Rough figures, taken from calculations and perturbed at random

At the approximate r2SCAN level, diffusing Ge interstitials with charge +2 in Si in Fd-3m (diamond-cubic) (remark: In r2SCAN, at the highest saddle, a mostly empty level lies below the host's valence edge, so the defect may not quite hold this charge there) shows a migration enthalpy (in all three dimensions) of 1.73 eV.
At the approximate r2SCAN level, Ge on interstitial sites, q = 0 in Al2O3 in C2/m (θ-phase) shows a hopping barrier for long-range diffusion (along [0 1 0]) of 0.04 eV.
According to approximate r2SCAN, the As interstitial [-1] in zinc-blende CdTe has a migration barrier (in all three dimensions) of 0.86 eV.